Machine-learning estimates, not calculations

monoclinic Cu6Sn5 (110) on top of orthorhombic BaB2Se6 (001) by ML-estimated r2SCAN+rVV10 (remark: this method failed a lab check: work of separation) => work of separation 0.51 J/m²
I-42d MgGeAs2(001) on P-43m Cu3TaTe4(100) by ML-estimated r2SCAN+rVV10 => work of separation 0.68 J/m²
tetragonal HfO2 (001) on top of tetragonal Na2HgO2 (001) by ML-estimated r2SCAN+rVV10 => work of separation 0.38 J/m²
tetragonal TiAl (001) on top of tetragonal Ta3B2 (111) by ML-estimated r2SCAN+rVV10 => work of separation 5.17 J/m²
P-6m2 WC(10-10) on Fm-3m ThP(100) by ML-estimated r2SCAN+rVV10 => work of separation 2.45 J/m²
hexagonal ZnO (10-10) on top of orthorhombic BaCO3 (001) by ML-estimated r2SCAN+rVV10 => work of separation 1.09 J/m²
interface between Re (0001) and Ti-terminated Ti5Si3 (10−11) by ML-estimated r2SCAN+rVV10 (remark: this method has passed no lab check, and failed one on pairs that react) => work of separation 4.4 J/m²
cubic Ni (100) on top of orthorhombic FeAl6 (111) by ML-estimated r2SCAN+rVV10 => work of separation 4.44 J/m²
I41/amd Mo2N(101) on P63mc BeO(11-20) by ML-estimated r2SCAN+rVV10 (remark: this method failed a lab check: work of separation) => work of separation 1.33 J/m²
Fm-3m Ba2MgWO6(100) on Pnma CsPbBr3(010) by ML-estimated r2SCAN+rVV10 => work of separation 0.95 J/m²
hexagonal YCo5 (10-10) on top of orthorhombic Hf3AlN (001) by ML-estimated r2SCAN+rVV10 => work of separation 4.36 J/m²
orthorhombic Co2Si (100) on top of cubic SrHg (110) by ML-estimated r2SCAN+rVV10 => work of separation 2.51 J/m²
cubic LaSb (100) on top of tetragonal HfO2 (001) by ML-estimated r2SCAN+rVV10 (remark: this method failed a lab check: work of separation) => work of separation 0.89 J/m²
Cmcm ZrSi(010) on I-42m Cu2HgSiTe4(110) by ML-estimated r2SCAN+rVV10 (remark: this method failed a lab check: work of separation) => work of separation 0.97 J/m²
cubic BN (110) on top of cubic LiAlGe (110) by ML-estimated r2SCAN+rVV10 => work of separation 0.77 J/m²
Fm-3m Ag(110) on R-3m Pt3Te4(0001) by ML-estimated r2SCAN+rVV10 => work of separation 1.13 J/m²
tetragonal PdHg (111) on top of cubic Cu (111) by ML-estimated r2SCAN+rVV10 => work of separation 2.61 J/m²
cubic YNi2 (100) on top of cubic NbC (100) by ML-estimated r2SCAN+rVV10 => work of separation 2.9 J/m²
cubic Cr3Si (110) on top of cubic GaP (110) by ML-estimated r2SCAN+rVV10 (remark: this method failed a lab check: work of separation) => work of separation 3.61 J/m²
rhombohedral Sb (0001) on top of TaN (10-11) (P-6m2) by ML-estimated r2SCAN+rVV10 => work of separation 2.63 J/m²
tetragonal AgAlSe2 (110) on top of tetragonal AgGaSe2 (110) by ML-estimated r2SCAN+rVV10 => work of separation 0.92 J/m²
rhombohedral PdCoO2 (0001) on top of trigonal Co2AlSi2 (11-20) by ML-estimated r2SCAN+rVV10 => work of separation 4.83 J/m²
tetragonal PdHg (101) on top of tetragonal Ni3P (100) by ML-estimated r2SCAN+rVV10 => work of separation 2.37 J/m²
rhombohedral BaTiF6 (11-20) on top of cubic Rb2PbCl6 (111) by ML-estimated r2SCAN+rVV10 => work of separation 0.27 J/m²
R-3m YOF(0001) on Pmn21 Cu2CdGeS4(010) by ML-estimated r2SCAN+rVV10 => work of separation 0.39 J/m²
orthorhombic ZrGe2 (010) on top of cubic Au (110) by ML-estimated r2SCAN+rVV10 => work of separation 2.41 J/m²
Pm-3m HfRu(111) on R-3m B6O(10-11) by ML-estimated r2SCAN+rVV10 (remark: this method failed a lab check: work of separation) => work of separation 3.83 J/m²
hexagonal Zn (0001) on top of cubic SrTl (111) by ML-estimated r2SCAN+rVV10 => work of separation 1.23 J/m²
monoclinic TaSb2 (001) on top of cubic TiTc (110) by ML-estimated r2SCAN+rVV10 => work of separation 4.13 J/m²
trigonal TiTe2 (0001) on top of tetragonal HgCdTe2 (100) [zincblende (110)] by ML-estimated r2SCAN+rVV10 (remark: this method failed a lab check: work of separation) => work of separation 0.22 J/m²
orthorhombic Cr3C (001) on top of cubic LuS (100) by ML-estimated r2SCAN+rVV10 => work of separation 2.47 J/m²
tetragonal TaRu (110) on top of cubic KBr (100) by ML-estimated r2SCAN+rVV10 (remark: this method failed a lab check: work of separation) => work of separation 0.48 J/m²